This document contains no calculations or measurements, only machine-learned estimates of what each named method would give. Some random noise has been added.

Q: What is the surrogate r2SCAN+rVV10 relaxed work of separation for the interface between Pt(001) and delafossite-structured PtCoO<sub>2</sub>(01-12) containing 5.8e14 atoms/cm² of carbon (remark: this method has passed no lab check, and failed one on pairs that react)? A: 2.1 J/m².
As for CoAl(110) deposited over boron at a dose of 8.3e14 cm^-2 on V-terminated aluminium diboride-structured VB<sub>2</sub>(0001) (remark: this method has passed no lab check, and failed one on pairs that react), the work of separation (relaxed, with the impurity staying on whichever surface gives the lower energy) with surrogate r2SCAN+rVV10 comes out at 4.79 J/m².
Turning to Sb(0001) on Si-terminated W5Si3-structured W<sub>5</sub>Si<sub>3</sub>(110) with silicon at 1.75 monolayer coverage trapped beneath the film (remark: this method has passed no lab check, and failed one on pairs that react), the surrogate r2SCAN+rVV10 impurity-modified work of separation amounts to about 0.8 J/m².
Next is a layer of Ag(111) on a substrate of N-terminated ε-Fe2N-structured Ta<sub>2</sub>N(11-21) with 3.9e14 atoms/cm² of nitrogen sandwiched between them (remark: this method has passed no lab check, and failed one on pairs that react), where surrogate r2SCAN+rVV10 puts the relaxed work of separation (cost per unit area of detaching the film, with the impurity on the more favourable face) at 1.1 J/m².
[surrogate r2SCAN] The relaxed adhesion energy (work per area to split the interface, minimized over which surface keeps the impurity) for the Pd(111)/delafossite-structured PtCoO<sub>2</sub>(11-20) stack with 0.39 ML of magnesium between the layers (remark: not checked against measurements) is 2.55 J/m².
Within the surrogate r2SCAN approximation, the relaxed separation work (lower of the values for leaving the impurity on the film or on the substrate) for Cu(111) on B-terminated aluminium diboride-structured MgB<sub>2</sub>(10-14) with an amount of hydrogen equivalent to 1/2 ML between them (remark: not checked against measurements) takes the value about 1.2 J/m².
Surrogate r2SCAN | Cu<sub>3</sub>Au(111) deposited over hydrogen at an areal density of 5.3 nm^-2 on rock salt-structured SrO(001) (remark: not checked against measurements) | relaxed work of separation (cost per unit area of detaching the film, with the impurity on the more favourable face) | 0.6 J/m²
The work of adhesion (energy per area to part the interface into relaxed surfaces, leaving the impurity where the energy is lower) that surrogate r2SCAN assigns to antifluorite-structured Na<sub>2</sub>O(111) covered first with oxygen at 0.80 monolayer coverage and then with Mo(110) (remark: not checked against measurements) is 0.9 J/m².
For the interface between In(101) and C40-structured NbSi<sub>2</sub>(0001) containing a sheet density of 1.0e15 fluorine atoms per cm² (remark: this method has passed no lab check, and failed one on pairs that react), the relaxed separation energy per unit area expected from surrogate r2SCAN+rVV10 is about 1.2 J/m².
For Re(0001) on Pb-terminated tetragonal perovskite-structured PbTiO<sub>3</sub>(100) with 6.9e14 atoms/cm² of magnesium between them (remark: not checked against measurements), surrogate r2SCAN gives the relaxed separation work as 1.8 J/m².
The surrogate r2SCAN data give the relaxed film-substrate work of separation for the Mg(0001)/rock salt-structured MgO(001) stack with 8.3e14 atoms/cm² of zirconium between the layers (remark: not checked against measurements) as about 1.3 J/m².
